# Output of a DFT surrogate for real and hypothetical materials (not simulated directly)

(20-3)-oriented V<sub>4</sub>Pb<sub>3</sub>O<sub>3</sub>F<sub>19</sub> surface in No. 12, from the bulk band edges; ML-r2SCAN+U; IP: 7.48 eV
SiO<sub>2</sub>(001) [P4<sub>1</sub>2<sub>1</sub>2] on top of orthorhombic Bi<sub>2</sub>GeO<sub>5</sub>(100); ML-r2SCAN+rVV10 with HSE06 band edges; valence band offset of SiO<sub>2</sub> with respect to Bi<sub>2</sub>GeO<sub>5</sub>: -1.27 eV
Ga<sub>4</sub>Ti<sub>2</sub>O<sub>7</sub> in No. 12; ML-r2SCAN+U; bulk modulus B: 85 GPa
TiCr<sub>2</sub>/ZnO(10-10); ML-r2SCAN; interface energy per unit area: -1.01 J/m2
LiBa2GaS4 in P21/m; ML-r2SCAN; estimated bandgap energy: 2.47 eV
TiZn<sub>3</sub>O<sub>5</sub> in No. 194; ML-r2SCAN; estimated bandgap energy: 1.45 eV
(01-12)-oriented Ba<sub>2</sub>TeSe surface in No. 166; ML-r2SCAN+rVV10; E<sub>surf</sub>: 0.62 J/m2
AlSb<sub>0.75</sub>P<sub>0.25</sub>/Mg<sub>0.5</sub>Zn<sub>0.5</sub>Se heterostructure on a (001) AlAs<sub>0.3125</sub>Sb<sub>0.6875</sub> substrate; ML-HSE06 + SOC (remark: this method failed a lab check); valence band offset of AlP<sub>0.25</sub>Sb<sub>0.75</sub> with respect to Zn<sub>0.5</sub>Mg<sub>0.5</sub>Se: 1.43 eV
LaPaSi2O8 in I-4m2; ML-r2SCAN; effective mass of electrons: 36 m_0
yttrium oxide fluoride (YOF) in No. 129, N<sub>O</sub> defect; an ML model of the study of a defect (r2SCAN, against HSE06's band edges) (remark: further charges may be stable); ΔH<sub>f</sub> of the defect at E<sub>F</sub> = E<sub>VBM</sub> + E<sub>g</sub>/2 in its most favorable growth limit: 1.32 eV
(131)-oriented YSiO<sub>2</sub>N surface in No. 63, from the bulk band edges; ML-HSE06; IP: 6.85 eV
Co2Ti3N3 in I4/mmm, (112) surface; ML-r2SCAN; E<sub>surf</sub>: 1.98 J/m2
(0001)-oriented ZnNb<sub>4</sub>C<sub>3</sub> surface in No. 194; ML-r2SCAN; WF: 4.42 eV
Ge/In<sub>0.375</sub>Al<sub>0.625</sub>As<sub>0.125</sub>P<sub>0.875</sub> heterostructure on a (001) InP substrate; ML-HSE06 + SOC (remark: this method failed a lab check); conduction band offset of In<sub>0.375</sub>Al<sub>0.625</sub>As<sub>0.125</sub>P<sub>0.875</sub> with respect to Ge: 0.36 eV
(10-1)-oriented PbSnIn<sub>4</sub>Al<sub>4</sub>O<sub>16</sub> surface in No. 12, from the bulk band edges; ML-r2SCAN; IP: 7.22 eV
Ta<sub>2</sub>SiO<sub>7</sub> in No. 65; ML-r2SCAN+rVV10 (remark: without LO-TO splitting); top zone-centre optical mode: 984 cm^-1
Ga<sub>0.1875</sub>Al<sub>0.8125</sub>As/Al<sub>0.5</sub>Ga<sub>0.5</sub>As<sub>0.8125</sub>Sb<sub>0.1875</sub> heterostructure on a (001) GaAs substrate; ML-HSE06 + SOC (remark: this method failed a lab check); valence band offset of Al<sub>0.8125</sub>Ga<sub>0.1875</sub>As with respect to Al<sub>0.5</sub>Ga<sub>0.5</sub>As<sub>0.8125</sub>Sb<sub>0.1875</sub>: -0.54 eV
ZrLiBa<sub>4</sub>BO<sub>8</sub> in No. 1, calculated at 300 K; ML-r2SCAN; k<sub>L</sub> (no isotope scattering): 1.30 W/mK
two-layer KTi2O4(OH) slab; ML-r2SCAN+rVV10 (remark: this method failed a lab check); work of separation: 0.440 J/m2
Rh<sub>7</sub>La<sub>4</sub>Sb<sub>6</sub> in No. 229; ML-r2SCAN; ρ(300 K): 111 uOhm cm
Ru2TeO6 in P42/mnm, (110) surface; ML-r2SCAN; E<sub>surf</sub>: 0.75 J/m2
melt-quenched amorphous In–Ga–Ge–O (20.3 at.% In, 9.6 at.% Ga, 8.4 at.% Ge and 61.7 at.% O); ML-r2SCAN+rVV10 (remark: a learned potential made the glass); formation energy per atom (E<sub>form</sub>): -1.83 eV/atom
WMo<sub>3</sub>Sn<sub>2</sub>Cu<sub>2</sub>Ti<sub>4</sub> in No. 225; ML-r2SCAN (remark: without LO-TO splitting); top zone-centre optical mode: 293 cm^-1
MgSrOTe in No. 186; ML-r2SCAN; modulus of rigidity: 25.9 GPa
amorphous Te90Al10 oxide; ML-r2SCAN+rVV10 (remark: a learned potential made the glass); elastic modulus: 46.7 GPa
orthorhombic NbB(010)/hexagonal GaN(10-10) junction; ML-r2SCAN+rVV10 (remark: this method failed a lab check); work of separation: 3.30 J/m2
monoclinic Zn<sub>2</sub>V<sub>2</sub>O<sub>7</sub>(110)/cubic BaSnO<sub>3</sub>(100) junction; ML-r2SCAN+rVV10 (remark: this method failed a lab check); work of separation: 1.33 J/m2
LiPbBr5 in Pnma; ML-HSEsol (remark: without LO-TO splitting); top zone-centre optical mode: 288 cm^-1
amorphous La87Hf13 oxide; ML-r2SCAN with HSE06's shift (remark: a learned potential made the glass; this method failed a lab check); estimated Tauc gap: 4.99 eV
U4As3Se in P-3m1, (01-12) surface; an ML model of the study of adsorption in HSE06+D4 (starting from r2SCAN's structures); H adsorption energy (HSE06+D4): -0.13 eV
Nd<sub>6</sub>SbAs<sub>3</sub>P<sub>2</sub> in No. 12; ML-r2SCAN+rVV10 (remark: 4f levels left out); estimated bandgap energy: 0.00 eV
Hf<sub>2</sub>Sb<sub>2</sub>S<sub>7</sub> in No. 44; an ML model of an optimally tuned hybrid with spin-orbit coupling; estimated bandgap energy: 1.86 eV